Machine-learning estimates, not calculations

compound  symmetry  case  method  remark  result
4H-SiC  -  complex of aluminum substituting for silicon and chlorine in place of one silicon atom  ML-estimated HSE06  shallow levels aren't counted  position of the 0/-1 level above the VBM 2.52 eV
monoclinic Ga2O3  -  extra Mn atom between lattice sites in the first coordination shell of In on the Ga sublattice  surrogate HSE06  shallow levels aren't counted  thermodynamic charge transition level (+2/+1) from the valence band 2.59 eV
wurtzite AlN  -  one Ti atom in place of a host Al atom immediately neighbouring substitutional Ba on the Al site  ML-predicted HSE06  shallow levels aren't counted  -1/-2 level relative to the VBM 5.48 eV
theta-Al2O3  C2/m  Ti on Al's site next to interstitial Fe  ML-HSE06  shallow levels aren't counted  ε(+1/0) − E_V 4.32 eV
wurtzite GaN  -  S_N substitution beside substitutional Ag on the Ga sublattice  ML-predicted HSE06  shallow levels aren't counted  transition level above valence band (+1/0) 0.43 eV
antiferrodistortive SrTiO3  -  vacant Ti site beside N at an O site  estimated HSE06  shallow levels aren't counted  ε(-2/-5) above the valence band maximum 2.08 eV
β-Si3N4  -  Zr_Si-Be_i pair  surrogate HSE06  shallow levels aren't counted  transition level above valence band (-1/-2) 4.93 eV
zinc-blende GaAs  F-43m  one F atom in an interstitial position with the Ca_Ga substitutional defect as its nearest neighbour  ML-predicted HSE06  shallow levels aren't counted  thermodynamic 0/-2 level above the valence band 0.52 eV
monoclinic ZrO2  P21/c  Ga at a site normally held by Zr paired with an extra O atom between lattice sites at nearest-neighbour distance  ML-predicted HSE06  shallow levels aren't counted  E(0/-1) − E_VBM 1.46 eV
ceria (CeO2)  -  Mo_Ce-H_i pair  estimated HSE06  shallow levels aren't counted  energy of the 0/-1 transition above the valence band top 3.18 eV
rutile SnO2  -  Ca atom occupying a Sn site paired with La replacing a Sn atom  estimated HSE06  shallow levels aren't counted  -2/-3 charge-state transition energy above the VBM 2.09 eV
rock-salt MgO  -  first-neighbour pair formed by a vacancy on the O sublattice and Hf substituting for Mg  ML-predicted HSE06  shallow levels aren't counted  energy of the 0/-1 transition above the valence band top 6.46 eV
bulk 2H-WSe2  -  substitutional Cd on the W site adjacent to H at an interstitial site  ML-predicted HSE06  shallow levels aren't counted  -1/-2 thermodynamic level (from VBM) 1.39 eV
diamond cubic Si  Fd-3m  C_i defect and Fe at an interstitial site on neighbouring sites  estimated HSE06  shallow levels aren't counted  (0/-1) level measured from the valence band maximum 1.04 eV
Hf0.5Zr0.5O2 in hafnia's polar orthorhombic form, with Hf and Zr in alternate (001) planes  -  Mg on Hf's site next to Si on Zr's site  ML-estimated HSE06  shallow levels aren't counted  0/-2 thermodynamic level (from VBM) 1.46 eV
bulk 2H-MoS2  -  nearest-neighbor pair of a Te_S substitution and Hf in place of one Mo atom  surrogate HSE06  shallow levels aren't counted  location of ε(0/-1) above the valence band edge 0.25 eV
alpha-quartz SiO2  P3221  gallium atom occupying an oxygen site beside substitutional carbon on the silicon sublattice  ML-predicted HSE06  shallow levels aren't counted  thermodynamic charge transition level (+2/+1) from the valence band 1.8 eV
C  Fd-3m  O_C-F_i pair  ML-estimated HSE06  shallow levels aren't counted  +1/0 charge-state transition energy above the VBM 1.85 eV
InGaZnO4  P2/m  Zn on O's site next to interstitial vanadium (V, which isn't a vacancy), an ordered alloy  ML-HSE06 hybrid DFT  shallow levels aren't counted  transition level above valence band (+5/+3) 1.02 eV
wurtzite ZnO  P63mc  nearest-neighbor pair of a Be atom at an interstitial site and Cl on the O site  ML-HSE06  shallow levels aren't counted  thermodynamic +3/+1 level above the valence band 2.32 eV
monoclinic HfO2  -  1NN complex of a single Na interstitial with the Zr-on-Hf substitution  surrogate HSE06  shallow levels aren't counted  transition level above valence band (0/-1) 5.45 eV
cubic BN  -  Ba_B-Lu_B pair  ML-predicted HSE06  shallow levels aren't counted  0/-1 thermodynamic level (from VBM) 2.56 eV
rhombohedral LaAlO3  -  one N atom in place of a host O atom and Be on the La sublattice side by side  ML-estimated HSE06  shallow levels aren't counted  ε(+6/+5) − E_V 0.1 eV
Si2N2O  Cmc21  P substituting for O and Ge substituting for Si on neighbouring sites  ML-HSE06  shallow levels aren't counted  transition level above valence band (0/-1) 2.55 eV
rutile TiO2  P42/mnm  Br_O-W_Ti pair  ML-predicted HSE06  shallow levels aren't counted  transition level above valence band (+5/+3) 0.34 eV
sphalerite-type CdTe  -  Mn-on-Cd substitution paired with a single As atom replacing Cd at nearest-neighbour distance  estimated HSE06  shallow levels aren't counted  transition level for 0/-1 relative to the VBM 1.32 eV